Estimates for ideal, clean interfaces

[ML-predicted r2SCAN+rVV10] cubic MgAg(110)/tetragonal Pd4S(110) junction: work of interfacial separation = 3.21 J/m²
[ML-predicted r2SCAN+rVV10] P6/mmm CoSn(20-21) on P-421m AgYTe2(001) (remark: this method failed a lab check: work of separation): work of interfacial separation = 0.98 J/m²
[ML-predicted r2SCAN+rVV10] F-43m AlSb(110) on F-43m GaP(110): work of interfacial separation = 0.89 J/m²
[ML-predicted r2SCAN+rVV10] Cmcm BaPd(010) on Pm-3m BaMoO3(100): work of interfacial separation = 1.22 J/m²
[ML-predicted r2SCAN+rVV10] tetragonal Pt3Ge(101)/rhombohedral Bi2GeTe4(0001) junction (remark: this method failed a lab check: work of separation): work of interfacial separation = 1.07 J/m²
[ML-predicted r2SCAN+rVV10] cubic Si(100)/orthorhombic ZnSb(001) junction: work of interfacial separation = 1.34 J/m²
[ML-predicted r2SCAN+rVV10] pyrite-type PdSb2(111)/rhombohedral Al2O3(01-12) junction (remark: this method failed a lab check: work of separation): work of interfacial separation = 0.91 J/m²
[ML-predicted r2SCAN+rVV10] tetragonal InGaSb2(100) [zincblende (110)]/perovskite LaRhO3(001) junction: work of interfacial separation = 1.38 J/m²
[ML-predicted r2SCAN+rVV10] tetragonal BaZrN2(001)/cubic ZnGa2O4(100) junction: work of interfacial separation = 1.91 J/m²
[ML-predicted r2SCAN+rVV10] rhombohedral Ba2BiSbO6(01-12)/orthorhombic Ba2PdF6(100) junction: work of interfacial separation = 1.01 J/m²
[ML-predicted r2SCAN+rVV10] trigonal SiTe2(01-11)/tetragonal NbP(001) junction: work of interfacial separation = 3.22 J/m²
[ML-predicted r2SCAN+rVV10] P63/mmc Ti3AlC2(0001) on Pm-3m TbMg(100): work of interfacial separation = 2.94 J/m²
[ML-predicted r2SCAN+rVV10] tetragonal SrNb4O6(001)/rhombohedral LaCuO2(01-12) junction (remark: this method failed a lab check: work of separation): work of interfacial separation = 1.02 J/m²
[ML-predicted r2SCAN+rVV10] cubic LuMg(100)/monoclinic NbAs2(20-1) junction: work of interfacial separation = 3.23 J/m²
[ML-predicted r2SCAN+rVV10] film of Y(0001) on C49-type TiSi2(111) (remark: this method has passed no lab check, and failed one on pairs that react): work of separation (WoS) = 3.11 J/m²
[ML-predicted r2SCAN+rVV10] orthorhombic TiGe2(010)/α-Ga(001) junction: work of interfacial separation = 1.51 J/m²